{"compound": "junction between ZnTe0.75S0.25 and Mg0.25Cd0.75Se, (001) orientation, at the in-plane lattice constant of In0.3125Al0.6875P", "method": "ML-HSE06 + SOC", "estimated bandgap of ZnS0.25Te0.75 [eV]": 1.7}
{"compound": "junction between ZnTe0.4375Se0.5625 and In0.6875Al0.125Ga0.1875As, (001) orientation, at the in-plane lattice constant of In0.375Al0.625As", "method": "ML-HSE06 + SOC", "estimated bandgap of ZnSe0.5625Te0.4375 [eV]": 2.0}
{"compound": "junction between In0.8125Ga0.1875As0.625Sb0.375 and In0.4375Al0.5Ga0.0625As0.6875P0.3125, (001) orientation, at the in-plane lattice constant of ZnTe", "method": "ML-HSE06 + SOC", "estimated bandgap of In0.8125Ga0.1875As0.625Sb0.375 [eV]": 0.14}
{"compound": "CdS0.3125Se0.6875/In0.3125Ga0.6875P on Ga0.375Al0.625As(001)", "method": "ML-HSE06 + SOC", "estimated bandgap of CdS0.3125Se0.6875 [eV]": 1.4}
{"compound": "In0.9375Al0.0625As0.1875P0.8125/In0.875Ga0.125As on AlAs0.1875Sb0.8125(110)", "method": "ML-HSE06 + SOC", "estimated bandgap of In0.9375Al0.0625As0.1875P0.8125 [eV]": 0.8}
{"compound": "junction between Sn0.125Ge0.875 and Ge0.5Si0.5, (110) orientation, at the in-plane lattice constant of Si0.93Ge0.07", "method": "ML-HSE06 + SOC", "estimated bandgap of Ge0.875Sn0.125 [eV]": 0.13}
{"compound": "junction between Ge0.96875Si0.03125 and Ge0.46875Si0.53125, (110) orientation, at the in-plane lattice constant of Si0.25Ge0.75", "method": "ML-HSE06 + SOC", "estimated bandgap of Si0.03125Ge0.96875 [eV]": 0.7}
{"compound": "junction between indium antimonide and zinc selenide, (001) orientation, at the in-plane lattice constant of ZnSe", "method": "ML-HSE06 + SOC", "estimated bandgap of InSb [eV]": 0.09}
{"compound": "junction between germanium and Al0.1875Ga0.8125As0.5625P0.4375, (110) orientation, at the in-plane lattice constant of Ge", "method": "ML-HSE06 + SOC", "estimated bandgap of Ge [eV]": 0.7}
{"compound": "GaSb/In0.4375Al0.5625Sb on Si0.5Ge0.5(001)", "method": "ML-HSE06 + SOC", "estimated bandgap of GaSb [eV]": 0.43}
{"compound": "junction between Ga0.25Al0.75As and Ga0.8125Al0.1875As, (001) orientation, at the in-plane lattice constant of GaAs", "method": "ML-HSE06 + SOC", "estimated bandgap of Al0.75Ga0.25As [eV]": 2.0}
{"compound": "junction between In0.625Ga0.375As0.9375P0.0625 and In0.0625Al0.3125Ga0.625As, (001) orientation, at the in-plane lattice constant of GaAs", "method": "ML-HSE06 + SOC", "estimated bandgap of In0.625Ga0.375As0.9375P0.0625 [eV]": 0.7}
{"compound": "junction between Ga0.5625In0.4375As and Al0.0625In0.9375P, (001) orientation, at the in-plane lattice constant of InP", "method": "ML-HSE06 + SOC", "estimated bandgap of In0.4375Ga0.5625As [eV]": 0.6}
{"compound": "junction between zinc oxide and Ga0.875Al0.125N, (0001) orientation, at the in-plane lattice constant of GaN", "method": "ML-HSE06 + SOC", "estimated bandgap of ZnO [eV]": 2.5}
{"compound": "junction between Ga0.75In0.25Sb and Ga0.25In0.75Sb, (001) orientation, at the in-plane lattice constant of AlSb", "method": "ML-HSE06 + SOC", "estimated bandgap of In0.25Ga0.75Sb [eV]": 0.34}
{"compound": "Si0.125Ge0.875/AlAs0.875P0.125 on GaAs(110)", "method": "ML-HSE06 + SOC", "estimated bandgap of Si0.125Ge0.875 [eV]": 0.8}
{"compound": "Si0.84375Ge0.15625/ZnSe0.375Te0.625 on Si(110)", "method": "ML-HSE06 + SOC", "estimated bandgap of Si0.84375Ge0.15625 [eV]": 1.0}
{"compound": "junction between In0.1875Al0.8125As0.375Sb0.625 and In0.1875Al0.6875Ga0.125As, (001) orientation, at the in-plane lattice constant of InAs", "method": "ML-HSE06 + SOC", "estimated bandgap of In0.1875Al0.8125As0.375Sb0.625 [eV]": 1.5}
{"compound": "In0.25Al0.75As0.125P0.875/Al0.625Ga0.375P on GaP(001)", "method": "ML-HSE06 + SOC", "estimated bandgap of In0.25Al0.75As0.125P0.875 [eV]": 1.9}
{"compound": "junction between InSb0.1875P0.8125 and InP0.125As0.875, (001) orientation, at the in-plane lattice constant of GaSb", "method": "ML-HSE06 + SOC", "estimated bandgap of InP0.8125Sb0.1875 [eV]": 0.6}
{"compound": "junction between GaSb0.9375As0.0625 and In0.375Al0.625As0.4375Sb0.5625, (001) orientation, at the in-plane lattice constant of InAs", "method": "ML-HSE06 + SOC", "estimated bandgap of GaAs0.0625Sb0.9375 [eV]": 0.54}
{"compound": "junction between In0.4375Al0.1875Ga0.375As0.5Sb0.5 and indium phosphide, (001) orientation, at the in-plane lattice constant of InP", "method": "ML-HSE06 + SOC", "estimated bandgap of In0.4375Al0.1875Ga0.375As0.5Sb0.5 [eV]": 0.7}
{"compound": "In0.3125Al0.5Ga0.1875As/In0.875Al0.125As0.5625P0.4375 on InP(001)", "method": "ML-HSE06 + SOC", "estimated bandgap of In0.3125Al0.5Ga0.1875As [eV]": 1.4}
{"compound": "Al0.3125Ga0.6875Sb/In0.25Ga0.75Sb on InAs0.6875P0.3125(001)", "method": "ML-HSE06 + SOC", "estimated bandgap of Al0.3125Ga0.6875Sb [eV]": 1.0}